Properties predicted by machine learning for known or invented materials.

Crystal & Space group & Case & Functional & Remark & Result \\
\hline
ZnGeS2 & I-42d & Zn on Ge's site, in the growth that favours it most & ML-r2SCAN with HSE06 band edges & further charges may be stable & formation energy for E$_{F}$ in the middle of the band gap 0.46 eV \\
Al$_{3}$CuAs$_{2}$Te$_{2}$ & P2$_{1}$, No. 4 & Ti at the Cu position, growth conditions giving the lowest defect formation energy & ML-r2SCAN+rVV10 with HSE06 band edges & further charges may be stable & formation energy for E$_{F}$ in the middle of the band gap 2.13 eV \\
MoCdTeO$_{6}$ & P$\bar{4}$2$_{1}$m, No. 113 & Br at the O position, growth conditions giving the lowest defect formation energy & ML-r2SCAN+rVV10 with HSE06 band edges & further charges may be stable & formation energy for E$_{F}$ in the middle of the band gap 1.12 eV \\
USc$_{2}$Tl$_{2}$S$_{6}$ & C2/m, No. 12 & Ho at the Sc position & an ML model of the study of a defect (r2SCAN, against HSE06's band edges, with one trapped carrier's self-interaction removed) & further charges may be stable & mid-gap defect formation energy in the most favourable chemical-potential limit 0.13 eV \\
NiLaO$_{2}$ & P2$_{1}$/m, No. 11 & Nd at the La position, growth conditions giving the lowest defect formation energy & ML-r2SCAN+rVV10 with HSE06 band edges & further charges may be stable & formation energy for E$_{F}$ in the middle of the band gap 0.03 eV \\
CdTe & P6$_{4}$22, No. 181 & missing Te atom, growth conditions giving the lowest defect formation energy & ML-r2SCAN+rVV10 with HSE06 band edges & further charges may be stable & formation energy for E$_{F}$ in the middle of the band gap 0.93 eV \\
CuKS & Pnma, No. 62 & H interstitial, growth conditions giving the lowest defect formation energy & ML-r2SCAN+rVV10 with HSE06 band edges & further charges may be stable & formation energy for E$_{F}$ in the middle of the band gap 1.79 eV \\
Li$_{4}$BaSe$_{5}$ & Pbcm, No. 57 & As at the Se position & an ML model of the study of a defect (r2SCAN, against HSE06's band edges) & further charges may be stable & mid-gap defect formation energy in the most favourable chemical-potential limit 1.51 eV \\
Li$_{8}$N$_{2}$Te & I4$_{1}$md, No. 109 & Te antisite on the N site, growth conditions giving the lowest defect formation energy & ML-r2SCAN with HSE06 band edges & further charges may be stable & formation energy for E$_{F}$ in the middle of the band gap 2.20 eV \\
WCa$_{3}$O$_{6}$ & R$\bar{3}$, No. 148 & Nb at the W position, growth conditions giving the lowest defect formation energy & ML-r2SCAN with HSE06 band edges & further charges may be stable & formation energy for E$_{F}$ in the middle of the band gap 0.43 eV \\
Al$_{4}$GeO$_{8}$ & C2/m, No. 12 & Cl at the O position, growth conditions giving the lowest defect formation energy & ML-r2SCAN with HSE06 band edges & further charges may be stable & formation energy for E$_{F}$ in the middle of the band gap 1.80 eV \\
Zn$_{2}$CdMgTe$_{4}$ & I$\bar{4}$2m, No. 121 & missing Te atom, growth conditions giving the lowest defect formation energy & ML-r2SCAN+rVV10 with HSE06 band edges & further charges may be stable & formation energy for E$_{F}$ in the middle of the band gap 2.16 eV \\